Estimates for ideal, clean interfaces

compound & theory & remark & work of separation [J m-2] \\
\hline
L10 NbIr(101)/CaCu5-type YCo$_5$(11-21) interface & ML-r2SCAN+rVV10 & - & 4.17 \\
hexagonal Ru(10-11)/cubic NiMnSb(111) interface & ML-r2SCAN+rVV10 & - & 4.27 \\
tetragonal Ti$_5$Se$_4$(100)/fcc Rh(111) interface & ML-r2SCAN+rVV10 & - & 2.38 \\
cubic La(100)/MAX-phase V$_2$GaC(0001) interface & ML-r2SCAN+rVV10 & - & 3.01 \\
cubic BeSe(100)/cubic LiCl(100) interface & ML-r2SCAN+rVV10 & - & 0.6 \\
Fm-3m ThN(111) on Pm-3m TiIr3(110) & ML-r2SCAN+rVV10 & - & 4.92 \\
cubic LaH$_2$(111)/orthorhombic SrZnO$_2$(001) interface & ML-r2SCAN+rVV10 & this method failed a lab check: work of separation & 1.49 \\
monoclinic Ir$_4$Si$_5$(001)/hexagonal CaAgP(10-10) interface & ML-r2SCAN+rVV10 & this method failed a lab check: work of separation & 2.2 \\
Pm-3m TbZn(100) on P-3m1 CaCd2P2(0001) & ML-r2SCAN+rVV10 & this method failed a lab check: work of separation & 1.89 \\
K(110)/SrMoO$_4$(112) & ML-r2SCAN+rVV10 & this method failed a lab check: a work of adhesion's change between two substrates & 0.64 \\
Pm-3m NdCd(100) on Pnma BaCO3(001) & ML-r2SCAN+rVV10 & this method failed a lab check: work of separation & 1.01 \\
trigonal IrGe$_4$(0001)/cubic TbHg(111) interface & ML-r2SCAN+rVV10 & - & 2.87 \\
hexagonal perovskite Ba$_5$Nb$_4$O$_{15}$(0001)/δ-ZnCl$_2$(110) interface & ML-r2SCAN+rVV10 & - & 0.31 \\
cubic HfW$_2$(100)/cubic Rb$_2$O(100) interface & ML-r2SCAN+rVV10 & this method failed a lab check: work of separation & 0.57 \\
NaTl-type LiGa(111)/c-BN(111)B interface & ML-r2SCAN+rVV10 & this method failed a lab check: work of separation & 2.13 \\
P6/mmm BaAg5(0001) on R-3m PtCoO2(0001) & ML-r2SCAN+rVV10 & - & 3.71 \\
wurtz-stannite AgCd$_2$GaS$_4$(010)/tetragonal SnO$_2$(110) interface & ML-r2SCAN+rVV10 & - & 1.14 \\
hexagonal Ti(0001)/orthorhombic PtGe$_2$(110) interface & ML-r2SCAN+rVV10 & - & 3.46 \\
cubic HfRu(110)/trigonal Ag$_2$F(01-11) interface & ML-r2SCAN+rVV10 & - & 2.74 \\
rhombohedral LiPb(01-12)/cubic K$_2$SnCl$_6$(110) interface & ML-r2SCAN+rVV10 & this method failed a lab check: work of separation & 0.94 \\
β-Mo$_2$N(001)/tetragonal Ga$_2$AsP(100) [zincblende (110)] interface & ML-r2SCAN+rVV10 & this method failed a lab check: work of separation & 1.85 \\
P6/mmm YSi2(10-10) on Pbca ZnSb(001) & ML-r2SCAN+rVV10 & this method failed a lab check: work of separation & 0.86 \\
Immm Ti3B4(001) on P63/mmc Pt2Si3(0001) & ML-r2SCAN+rVV10 & - & 3.68 \\
orthorhombic SrSn(010)/tetragonal Sr$_4$P$_2$O(101) interface & ML-r2SCAN+rVV10 & this method failed a lab check: work of separation & 0.78 \\